{"compound": "Cs₂HgSnS₄", "space_group": "C2/c, monoclinic", "method": "ML-r2SCAN + SOC", "linear spin-splitting coefficient of the conduction band [eV Å]": 0.0000}
{"compound": "AgSb₃O₅", "space_group": "C2/m, monoclinic", "method": "ML-r2SCAN + SOC", "linear spin-splitting coefficient of the conduction band [eV Å]": 0.0000}
{"compound": "C₁₈H₁₇Cl₂NO₅", "space_group": "P1, triclinic", "method": "ML-r2SCAN + SOC", "linear spin-splitting coefficient of the conduction band [eV Å]": 0.0484}
{"compound": "La2BiCuS5", "space_group": "Pnma", "method": "ML-r2SCAN + SOC", "linear spin-splitting coefficient of the conduction band [eV Å]": 0.0000}